Estimates for ideal, clean interfaces

surrogate r2SCAN+rVV10 run on TbMg(110)/Pt(100) finished: work of separation W_sep = 4.97 J m-2
surrogate r2SCAN+rVV10 run on Fm-3m CsF(100) on Fm-3m Rb2Te(111) finished: work of separation W_sep = 0.18 J m-2